| formula | space group | theory | result |
|---|---|---|---|
| Ca2Cu7Al3 | P4332 | ML-DFT (r2SCAN) | lowest plasmon 13.1 eV |
| CuMnIrO₆ | P3̄1c | ML-r2SCAN+U | spin polarisation at Fermi level 84 % |